Estimates, from a fitted model

Each compound, then its ML-estimated static dielectric constant ε_s
SnBa₄Sb₄ 19
SrYbO(AsO4) 13
SnCuLa₂O₆ 20
Bi₂CuSe₄ 46
GeO (space group P4/nmm, tetragonal) 15
Ba₂InTa₀.₀₂Nb₀.₉₈La₀.₀₃₆O₆.₀₅₄ (space group Fm3̄m, cubic) 30
CaLa2PbO6 21
Ca₂BaCl₂O₂ 11
NbScS₃O₁₃ 10
Ba2YbNbPr0.0005Ce0.0175O6.036 (space group Fm-3m) 35
PtHf₃O₈ 18
Sm3WO6I3 15
Sn₅Lu₄O₁₆ 18
Hf2Ti3Pt6O22 19
Rb2NbInS5 10
LaPb₂SbO₆ 51
Yb₀.₁₈Ba₀.₈₂SrO₃ 17
Nb₂Ba₅Sb₂O₁₅ 24
Ta₄BaCa₄O₁₅ (space group P3̄m1, trigonal) 34
TlTeS3 27
MnY₂Sr₂Si₄O₁₄ 9
CoRbO₂ (space group Cmce, orthorhombic) 9
VO₂F 23
PbReFO₄ 18
SbPOBr₈ 5.7
CdHg2Cl2O2 11
Ca₀.₁₇Sr₀.₈₃MnO₃ 46
NiSm₂O₄ 24
Ir0.6566Rh0.0134S2 13
Sr4CrCo2Se2O15 10
As₀.₉₉Ta₀.₀₁Cl₃ 6.0
NbEuSr₂O₆ 32